Machine-learning estimates, not calculations

tetragonal Cu2ZnGeSe4(101) with a tetragonal BaTiO3(110) overlayer
functional: surrogate r2SCAN+rVV10
work of separation: 0.65 J/m²

tetragonal ScVO4(101) with a cubic HfRu(100) overlayer
functional: surrogate r2SCAN+rVV10
remark: this method failed a lab check: work of separation
work of separation: 3.36 J/m²

Pnma Ni2Si(001) on Imma Zn2SnO4(100) [spinel (110)]
functional: surrogate r2SCAN+rVV10
remark: this method failed a lab check: work of separation
work of separation: 2.11 J/m²

P63mc CuI(10-10) on F-43m SiC(110)
functional: surrogate r2SCAN+rVV10
work of separation: 1.16 J/m²

tetragonal YSi2(001) with a hexagonal Ti2AlC(0001) overlayer
functional: surrogate r2SCAN+rVV10
work of separation: 3.71 J/m²

Cmcm Pd3Te2(021) on Im-3m W(111)
functional: surrogate r2SCAN+rVV10
work of separation: 3.83 J/m²

LiNbO3(11−20) (lithium niobate structure)/Os(0001) interface
functional: surrogate r2SCAN+rVV10
remark: this method failed a lab check: a work of adhesion's change between two substrates
work of separation: 1.49 J/m²

orthorhombic Rb2P3(001) with a bcc Mo(110) overlayer
functional: surrogate r2SCAN+rVV10
remark: this method failed a lab check: work of separation
work of separation: 0.47 J/m²

tetragonal Si3Ge(210) [diamond structure (310)] with a hexagonal Ti(10-11) overlayer
functional: surrogate r2SCAN+rVV10
remark: this method failed a lab check: work of separation
work of separation: 3.69 J/m²

fergusonite GdNbO4(110) with a tetragonal BaTe2(101) overlayer
functional: surrogate r2SCAN+rVV10
work of separation: 0.74 J/m²

1T-PtTe2(0001) with an AlB2-type ThNi2(0001) overlayer
functional: surrogate r2SCAN+rVV10
work of separation: 2.38 J/m²

tetragonal WSi2(001) with a tetragonal Nb3B2(100) overlayer
functional: surrogate r2SCAN+rVV10
work of separation: 4.74 J/m²

rhombohedral RbPrSe2(0001) with a tetragonal TiH2(112) overlayer
functional: surrogate r2SCAN+rVV10
remark: this method failed a lab check: work of separation
work of separation: 0.33 J/m²

I4/mmm Ba2ZnN2(110) on P-3m1 SrZn2P2(0001)
functional: surrogate r2SCAN+rVV10
work of separation: 1.27 J/m²

rhombohedral CdCN2(01-12) with a trigonal CaSb2O6(10-12) overlayer
functional: surrogate r2SCAN+rVV10
work of separation: 0.89 J/m²

Pm-3m ScPd3(100) on P6/mmm SrPd5(0001)
functional: surrogate r2SCAN+rVV10
work of separation: 4.08 J/m²

Imm2 Cu2SnTe3(010) on P-3m1 Sb2Te(0001)
functional: surrogate r2SCAN+rVV10
work of separation: 0.26 J/m²

cubic FeNi3(110) with a β-Mn-type Mo3Al2C(110) overlayer
functional: surrogate r2SCAN+rVV10
work of separation: 4.39 J/m²

Pm-3m Ni3Si(100) on I4/mcm Mo2B(001)
functional: surrogate r2SCAN+rVV10
work of separation: 5.81 J/m²

bcc W(110) with a B2 ErMg(111) overlayer
functional: surrogate r2SCAN+rVV10
work of separation: 3.25 J/m²

rhombohedral Ge4As2Te7(0001) with a fcc Co(110) overlayer
functional: surrogate r2SCAN+rVV10
remark: this method failed a lab check: work of separation
work of separation: 1.76 J/m²

NiAl(110) on NiGe(210) (MnP structure)
functional: surrogate r2SCAN+rVV10
remark: this method has passed no lab check, and failed one on pairs that react
work of separation: 2.29 J/m²

orthorhombic ZrPtGe(001) with a hexagonal TiSe(10-10) overlayer
functional: surrogate r2SCAN+rVV10
work of separation: 1.65 J/m²

orthorhombic BaTiO3(010) with a β-YSF(10-10) overlayer
functional: surrogate r2SCAN+rVV10
work of separation: 1.17 J/m²